Machine-learning estimates, not calculations

- 4H-SiC, H interstitial beside Sc replacing a Si atom: ML-HSE06 binding energy (attraction positive) for Sc_Si(-1) + H_i(+1) → Sc_Si–H_i(0) 1.69 eV
- zinc-blende CdTe, nearest-neighbour configuration of C at a site normally held by Te and Cu on the Cd sublattice: ML-predicted HSE06 (remark: shallow levels aren't counted) charge transition level (-1/-2) below the conduction band minimum 0.73 eV